Estimates from a network trained on simulations for known or invented materials:

Crystal & Symmetry & Case & Method & Remark & Result \\
\hline
ScH2Br3 & P63/mmc, No. 194 & - & ML-HSE06 hybrid DFT & - & predicted band gap Eg 3.03 eV \\
Pb2ReO2(SeO3)2N & P21, No. 4 & (012) face, from the bulk band edges & ML-r2SCAN meta-GGA & - & VBM depth below vacuum 6.58 eV \\
a-Fe–Nb–Co–B (52 at.% Fe, 18 at.% Nb, 8 at.% Co and 22 at.% B) & - & - & ML-r2SCAN meta-GGA & a learned potential made the glass & mass per unit volume 7.70 g/cc \\
Sr6MgAg & I4/mmm & - & ML-r2SCAN meta-GGA & - & ħω_p 3.09 eV \\
In0.6875Ga0.3125As0.875Sb0.125/Al0.125Ga0.875Sb heterostructure grown on InAs(110) & - & - & ML-HSE06 with spin–orbit coupling & this method failed a lab check & CBM of the second layer relative to the first layer 1.06 eV \\
AlSb/GaAs0.875Sb0.125 on InP(001) & - & - & ML-HSE06 with spin–orbit coupling & this method failed a lab check & CBM of the second layer relative to the first layer -0.64 eV \\
intermetallic LaGaFe2 & P63/mmc, No. 194 & (0001) face & ML-r2SCAN meta-GGA & - & r2SCAN-calculated adsorption energy E_ads for CH3 -0.08 eV \\
V(110)/rutile-type RuO2(101) & - & - & ML-r2SCAN+rVV10 & this method failed a lab check & W_sep 5.59 J/m^2 \\
TiSi4O10 & P-1, No. 2 & - & ML-r2SCAN meta-GGA & - & heat of formation -3.05 eV per atom \\
stack of two NaHf2O4(OH) monolayers & - & - & ML-r2SCAN+rVV10 & this method failed a lab check & work of separation W_sep 0.580 J/m^2 \\
trigonal TiS2(0001)/SiO2(100) [I-42d] heterojunction & - & - & ML-r2SCAN+rVV10 with HSE06 band edges & - & VBM of the film relative to the substrate 4.23 eV \\
Tm2Nb6TlTe5Se5 & C2/m, No. 12 & - & ML-r2SCAN meta-GGA & 4f levels left out & predicted band gap Eg 0.00 eV \\
tetragonal TiAl(110)/orthorhombic Cu2GeTe3(010) junction & - & - & ML-r2SCAN+rVV10 & this method failed a lab check & W_sep 1.68 J/m^2 \\
scandium uranium sulfide (ScUS3) & Cmcm, No. 63 & - & ML-r2SCAN meta-GGA & without LO-TO splitting & highest Γ-point phonon frequency 357 1/cm \\
β-In0.25Ga1.75O3/β-Al0.75In0.5Ga0.75O3 heterostructure grown on β-Al1.25In0.5Ga0.25O3(−201) & - & - & an ML model of a dielectric-dependent hybrid with spin–orbit coupling & this method failed a lab check & CBM of the second layer relative to the first layer 0.28 eV \\
LaRh3Cu2 & P6/mmm & - & an ML model of the bands' velocities (r2SCAN, with PBEsol's spin-orbit correction) & - & r2SCAN plasma frequency 3.66 eV \\